Estimated by a model fitted to DFT

formula  functional  work of separation [J/m²]
Ni2In3(10-10)/PtCoO2(0001)  ML-estimated r2SCAN+rVV10  4.33
P-3m1 Sb2Te(0001) on P4/mmm PdHg(101)  ML-estimated r2SCAN+rVV10  1
Pd2Si(11-21)/Ir3Ge7(110)  ML-estimated r2SCAN+rVV10  2.47
Ir2Si(001)/NbPd3(001)  ML-estimated r2SCAN+rVV10  4.6